Crystal	Method	Remark	Threshold voltage shift [V]
amorphous SiO2/HfO2 with a mixed-oxide dipole layer (75% Ac, 25% In)	ML-r2SCAN	a learned potential made the glass; this method failed a lab check; the HfO2 is largely crystalline	-0.55
amorphous SiO2/HfO2 with a mixed-oxide dipole layer (50% Na, 50% Sn)	ML-r2SCAN	a learned potential made the glass; this method failed a lab check; the HfO2 is largely crystalline	-0.84
amorphous SiO2/HfO2 with a mixed-oxide dipole layer (75% Sm, 25% Bi)	ML-r2SCAN	a learned potential made the glass; this method failed a lab check; the HfO2 is largely crystalline	-0.60
amorphous SiO2/HfO2 with a mixed-oxide dipole layer (50% Ce, 50% In)	ML-r2SCAN	a learned potential made the glass; this method failed a lab check; the HfO2 is largely crystalline	-0.34
amorphous SiO2/HfO2 with a mixed-oxide dipole layer (50% Eu, 50% In)	ML-r2SCAN	a learned potential made the glass; this method failed a lab check; the HfO2 is largely crystalline	-0.30
amorphous SiO2/HfO2 with a mixed-oxide dipole layer (75% W, 25% Nd)	ML-r2SCAN	a learned potential made the glass; this method failed a lab check; the HfO2 is largely crystalline	-0.29
amorphous SiO2/HfO2 with an oxide layer of 75% Tl and 25% Ge	ML-r2SCAN	a learned potential made the glass; this method failed a lab check; the HfO2 is largely crystalline	-1.06
amorphous SiO2/HfO2 with a mixed-oxide dipole layer (75% Al, 25% In)	ML-r2SCAN	a learned potential made the glass; this method failed a lab check; the HfO2 is largely crystalline	0.09